## Ag$_2$ZnSiSe$_4$ (space group Pc)
ML-r²SCAN results
largest shear thickness coupling k2: 2.8 %

## CoVO$_4$ (space group Cmcm)
ML-r²SCAN results
zero point energy: 85 meV/atom

## K$_4$Sr$_7$Mn$_7$P$_{10}$ (space group I4/mmm)
ML-r²SCAN+rVV10 results
elastic constant (C44): 19.3 GPa

## CrCu$_4$Ge$_3$Br$_4$O$_4$ (space group R3m)
ML-r²SCAN results
highest polar longitudinal frequency: 750 cm-1